Every entry in this file is a machine-learned estimate of what the listed functional would return, not a calculated or measured result. Some random noise has been added.

Checked the estimated r2SCAN dopant segregation energy (positive if the dopant prefers the semiconductor interior to every interface site) for a single Ta interstitial at the interface between Tl and Si(001) (remark: an idealized interface) and got about -0.66 eV.
The interface segregation energy obtained with estimated r2SCAN for a single Ni interstitial at the interface that Si(001) forms with NbCr2 (remark: an idealized interface) is about -2.2 eV.
Applied to a substitutional As atom at the junction of Lu3Si5 and Ge(110) (remark: an idealized interface), estimated r2SCAN gives the interface segregation energy (referenced to the dopant inside the semiconductor, negative if the best interface site attracts it) as about -1.80 eV.
[estimated r2SCAN] The solute segregation energy (energy with the dopant at its preferred interface site less that with it in the semiconductor) for an interstitial S atom in the interfacial region of HfGa3 (relaxed from COD 1522705)/Si(110) (remark: an idealized interface) is -2.8 eV.
The estimated r2SCAN result for the segregation energy per dopant atom of an interface between LaGe and SiGe(001) containing a single Fe interstitial (remark: an idealized interface) is about -1.6 eV.
For a system consisting of an extra Ta atom between lattice sites at the Ag3Sb/Si(111) interface (remark: an idealized interface), the estimated r2SCAN dopant segregation energy (positive if the dopant prefers the semiconductor interior to every interface site) is -2.14 eV.
When the Al_Si substitutional defect at the interface between Ti and Si(001) (remark: an idealized interface) is treated with estimated r2SCAN, the segregation energy (dopant energy at the best interface site minus that inside the semiconductor) is -1.32 eV.
Our estimated r2SCAN estimate of the segregation energy per dopant atom for the ZrSi2/SiGe(110) heterointerface hosting the Bi_Si substitutional defect (remark: an idealized interface) is -1.64 eV.
Next is the PdGa5/Si(110) heterointerface hosting the Zn-on-Si substitution (remark: an idealized interface), where estimated r2SCAN puts the segregation energy at -1.85 eV.
Estimated r2SCAN interfacial dopant segregation energy for the C-on-Si substitution at the plane of contact between ZrMo2 (relaxed from COD 1522745) and Si(111) (remark: an idealized interface): -0.03 eV.
The estimated r2SCAN best-site segregation energy for Bi substituting for Si located at the Si(001)/ScPd3 boundary (remark: an idealized interface) is about -1.24 eV.
Based on estimated r2SCAN, the interfacial dopant segregation energy for the Re/Si(111) heterointerface hosting an interstitial W atom (remark: an idealized interface) is estimated at -2.29 eV.
The estimated r2SCAN bulk-to-interface segregation energy for an interface between Ta5B6 and Si(110) containing an extra Cu atom between lattice sites (remark: an idealized interface) is -1.7 eV.
